| crystal | symmetry | theory | mean phonon frequency [cm-1] |
|---|---|---|---|
| tribarium diphosphide (Ba3P2) | P-3m1, no. 164 | ML-r²SCAN+rVV10 | 117 |
| UAl2O6 | C2/c, no. 15 | ML-r²SCAN+rVV10 | 428 |
| NdY3Al4O12 | Pnma, no. 62 | ML-r²SCAN+U | 404 |
| Ca3FeRu2O9 | P31m, no. 157 | ML-r²SCAN+U | 328 |
| Mg2NiSn2 | C2/m | ML-r²SCAN | 153 |
| neodymium oxide bromide (NdOBr) | I-43m, no. 217 | ML-r²SCAN+rVV10 | 219 |
| Cu2Hg2RuSO4 | Pnma, no. 62 | ML-r²SCAN | 271 |
| Dy2Co(SO4)2(TeO3)2 | Fmm2, no. 42 | ML-r²SCAN+U | 425 |
| lithium metaborate (LiBO2) | R-3c, no. 167 | ML-r²SCAN | 597 |
| MgGeSbP | I212121, no. 24 | ML-r²SCAN | 198 |
| Ge(SeO3)2 | P21/c | ML-r²SCAN | 404 |
| Cs7Ba7Dy7Y2Se24 | P-1, no. 2 | ML-r²SCAN+rVV10 | 106 |
| Cu2ZnSiS4 | Pc | ML-r²SCAN | 237 |
| C2H2SrO4 | P43212 | ML-r²SCAN+rVV10 | 780 |
| Ca2ScTaO6 | C2/m | ML-r²SCAN | 337 |
| BaPbP2O7 | P21/c, no. 14 | ML-r²SCAN+U | 440 |